Surrogate-model predictions

According to estimated r2SCAN, Mo(Si) diffusing via V(Si) in the +1 charge state in SiC (4H) has a diffusion barrier of 5.55 eV.

At the surrogate HSE06 level, the 1NN complex of an extra Co atom between lattice sites with one Cr atom in an interstitial position in monoclinic HfO2 shows a binding energy, neutral complex from neutral partners of 0.54 eV.

According to surrogate HSE06, an empty Ga lattice site and the Cu interstitial on neighbouring sites in wurtzite GaN in P63mc (remark: shallow levels aren't counted) has a +1/0 ionization level above the VBM of 0.55 eV.

According to ML-estimated HSE06, Sr on the Zr site beside a F atom occupying an O site in HfZrO4 in Pc (an ordered alloy) (remark: shallow levels aren't counted) has a transition level above valence band (+2/+1) of 0.5 eV.

According to ML-predicted HSE06, Re occupying one W site adjacent to a single Cr interstitial in tungstenite (WS2) in P63/mmc has a binding energy (attraction positive) for Re_W(0) + Cr_i(+1) → Re_W–Cr_i(+1) of 0.69 eV.

At the surrogate HSE06 level, B at a site normally held by Si immediately neighbouring a single Te atom replacing O in α-quartz SiO2 (remark: shallow levels aren't counted) shows a transition level for 0/-1 relative to the VBM of 3.96 eV.

According to surrogate HSE06, Sr on Zr's site next to a vacancy of Zr in monoclinic ZrO2 (remark: shallow levels aren't counted) has a thermodynamic charge transition level (0/-2) from the valence band of 1.56 eV.

At the ML-HSE06 level, a Mg_i interstitial beside zinc on the magnesium site in rock-salt MgO shows a binding energy (positive if they attract) (Zn_Mg(0) + Mg_i(+2) → Zn_Mg–Mg_i(+2)) of 0.45 eV.

At the surrogate HSE06 level, the nearest-neighbour configuration of Cl at a site normally held by O and substitutional B on the Al site in α-Al2O3 shows a fixed-charge binding energy (q = +1) of 1.22 eV.

At the ML-estimated HSE06 level, Mo substituting for Ga and C occupying one Ga site on neighbouring sites in monoclinic Ga2O3 shows a binding energy (Fermi level at mid-gap) of 0.19 eV.

According to ML-r2SCAN, Zr migration by the interstitial mechanism in AlAs in F-43m (zinc-blende, charge +2) has an activation energy for migration of 1.81 eV.

According to surrogate HSE06, lithium in place of one strontium atom next to sodium on the strontium site in antiferrodistortive SrTiO3 (remark: shallow levels aren't counted) has a transition level above valence band (0/-2) of 0.46 eV.

According to ML-predicted HSE06, a nearest-neighbor pair of interstitial sodium and a sodium atom at an interstitial site in silicon has a binding energy (positive if they attract) (Fermi level at mid-gap) of -0.36 eV.

According to ML-estimated HSE06, an extra F atom between lattice sites as a nearest neighbour of a single H interstitial in sphalerite-type CdTe has a binding energy (positive if they attract) (between neutral defects) of 2.03 eV.

At the ML-estimated HSE06 level, the Sc-on-W substitution next to one H atom in an interstitial position in bulk 2H-WSe2 shows a binding energy of the pair in charge state -1 of 1.16 eV.

At the estimated HSE06 level, the As-on-Al substitution with a single S atom replacing N as its nearest neighbour in w-AlN (remark: shallow levels aren't counted) shows a +3/+1 ionization level above the VBM of 2.2 eV.